# ML estimates

| compound | symmetry | method | result |
|---|---|---|---|
| Ir₂Sr₂O₂S₃ | C2/m | ML-r2SCAN | vibrational free energy at 200 K 28.2 meV atom⁻¹ |
| YH2F | P63/mmc | ML-r2SCAN | E(VB) − E(VB−1) 1.998 eV |